Ti8Ge2PO (R3m)
functional: ML-r²SCAN
Drude plasma energy ħΩ_p: 2.14 eV

P-43m Cu3VSe4(110) on Pnma MoO3(100)
functional: ML-r²SCAN+rVV10 with HSE06 band edges
VBO (film relative to the substrate): 2.64 eV

Ge28Se26Ta46 glass
functional: ML-r²SCAN with HSE06's shift
remark: a learned potential made the glass; this method failed a lab check
estimated optical gap E_opt from Tauc extrapolation: 2.22 eV

Y2BiO2(101) on top of Cu2O3(010) [Fdd2]
functional: ML-r²SCAN+rVV10 with HSE06 band edges
remark: this method failed a lab check
barrier height Φ_Bn: 0.33 eV

Ra2BiTaO6 (C2/m), temperature: 300
functional: ML-r²SCAN+rVV10
directionally averaged lattice thermal conductivity κ_l at 300 K for a monoisotopic composition (Peierls–Boltzmann equation, r2SCAN): 1.58 W/m·K

bilayer PbAs2S4
functional: ML-r²SCAN+rVV10
remark: this method failed a lab check
interfacial work of separation: 0.296 J m-2

FeAsS3 (Pnma)
functional: ML-HSE06+D3
static dielectric constant κ: 27.4

InAsP (P fraction 0.0625)/InP heterostructure (substrate: In0.2Ga0.8As(001))
functional: ML-HSE06+SOC
remark: this method failed a lab check
CBO (second layer relative to the first layer): 0.44 eV

MnPd5Ge (P4/mmm), (102) slab
functional: ML-r²SCAN
E_vac − E_F: 4.63 eV

Mn16SnSi15O48 (P1)
functional: ML-r²SCAN+U
remark: without LO-TO splitting
highest Γ-point phonon frequency: 1104 cm-1

Zn2ScSbN4 (Pm), antimony–scandium anti-site defect pair, charge: 0
functional: ML-r²SCAN
formation energy of a close antisite pair: 0.24 eV

interface between PtZn and Si(111)
functional: ML-r²SCAN with HSE06 band edges
remark: this method failed a lab check
barrier height Φ_Bn: 0.69 eV

ScMoCoSi3 (I4/mmm)
functional: ML-r²SCAN
Drude plasma energy ħΩ_p: 2.62 eV

MgAu5 (Pm)
functional: ML-r²SCAN, quasi-harmonic to first order
mean linear thermal expansion coefficient at 300 K from r2SCAN: 17.9 ppm/K

Ca2AsI(10-11) on top of GdScO3(110)
functional: ML-r²SCAN+rVV10 with HSE06 band edges
remark: 4f levels left out
VBO (film relative to the substrate): 2.74 eV

Ge34Ga12Sb8S26Se20 glass
functional: ML-r²SCAN+D3
remark: a learned potential made the glass
estimated bandgap energy with band tails omitted: 1.48 eV

Rb2ZnSi (Cmcm)
functional: ML-r²SCAN
E_f: -0.07 eV per atom

MgSi3/amorphous ZrO2
functional: ML-r²SCAN
remark: a learned potential made the glass; this method failed a lab check
effective work function of the metal on the dielectric: 3.62 eV

Nb2O5(100) on top of CdCl2(0001)
functional: ML-r²SCAN+rVV10 with HSE06 band edges
VBO (film relative to the substrate): 0.18 eV

BaPd2Al5 (Immm)
functional: ML-r²SCAN
estimated E_g: 0.00 eV

Cu3Au(100) on top of Li2Te(110)
functional: ML-r²SCAN+rVV10 with HSE06 band edges
remark: this method failed a lab check
barrier height Φ_Bn: 1.11 eV

amorphous Cu70Si24Hf6 oxide
functional: ML-r²SCAN+rVV10
remark: a learned potential made the glass
density: 4.98 g/cc

Cu host with S solute at T = 400 K
functional: ML-r²SCAN
Gibbs free energy of grain boundary segregation: -1.04 eV

YBaNiP2 (R3m)
functional: ML-HSE06+D3
E_f: -1.27 eV per atom